Estimates, from a fitted model

# ML-estimated band gap [eV]; ML-estimated highest optical phonon frequency [cm⁻¹]; ML-estimated formation enthalpy [eV/atom]; ML-estimated bulk modulus B [GPa]; ML-estimated Debye temperature θ_D [kelvin]
MnTi1.2Sn0.8O10As2 | 2.33, 949, -2.1, 90, 440
Li2NiSn3O8 | 3.36, 740, -1.9, 140, 500
Si0.9Sn0.1 | 0.88, 511, -0.01, 90, 500
Ca0.95Ba0.05Cl2 | 7.60, 251, -2.8, 29, 260
As0.05NaSb0.95Te2 | 0.56, 178, -0.48, 25, 170
As2Sr2Zn | 1.30, 211, -1.0, 48, 270
SrTm2Ir3Se10 [C222] | 0.74, 239, -1.0, 67, 200
Cd2SiBi4O10 | 3.05, 871, -1.6, 76, 270
Ag3As0.46Al0.54S4 | 1.59, 474, -0.33, 53, 210
bismuth selenide chloride | 1.52, 227, -0.67, 30, 150
tetragonal Cu3As0.64Sb0.36S4 [I-42m, #121] | 1.08, 363, -0.26, 77, 320
K3EuF0.25Cl5.75 | 3.08, 288, -2.4, 19, 190
cubic La0.67Y0.33H3 [Fm-3m, #225] | 2.12, 1577, -0.61, 70, 420
NdGa2.7Fe0.3B4O12 | 3.67, 1345, -2.7, 170, 570
K3Yb3Au4O12 | 2.36, 672, -1.8, 77, 260
Ba6Te8Rh | 1.06, 159, -1.7, 33, 160
Al0.51Cr0.51In1.96Ga1.02P4 | 1.39, 425, -0.40, 75, 330
K3SbAs3Se9 | 1.55, 291, -0.55, 17, 160
La2Er9Pr3Si2S25 | 2.34, 461, -2.1, 78, 290
Al0.95Mn0.05N | 5.06, 794, -1.6, 210, 890
K4H2WN6O13 | 3.36, 1971, -0.9, 20, 230
LiK3Sn3Se8 | 2.12, 320, -0.9, 17, 160
FeAuSCl4 | 2.40, 488, -0.64, 19, 150
Ba3YbBO6 | 3.70, 1035, -3.3, 90, 310
orthorhombic GdSCl [Pmmn, #59] | 3.64, 315, -2.5, 51, 240
Hf0.62Ti0.38Se2 | 0.40, 262, -1.4, 38, 200
cubic Yb0.7As0.3Se [Fm-3m, #225] | 1.00, 198, -1.6, 66, 210
SiBiSe3 | 0.74, 544, -0.44, 37, 190
LiGa3Cl6O20 | 6.86, 1127, -0.55, 24, 300
orthorhombic RbSmCdTe3 [Cmcm, #63] | 1.75, 164, -1.2, 20, 140
Sr2CN2Cl | 4.17, 1903, -1.5, 50, 260
LiBaTa3O9 | 3.99, 923, -3.1, 110, 390